Estimates, from a fitted model

# ML-estimated melting point [kelvins]; ML-estimated total thermal conductivity [W/(m K)]
Zr2Mg5N6 2093, 5.9
Cs3SmI6 949, 0.44
Fe4Al11 1373, 7.2
CoTiP3F21 421, 1.5
Co7C3 1326, 9
LaO4 1320, 2.6
Tm2O 2206, 11
BaCd3F8 1277, 1.4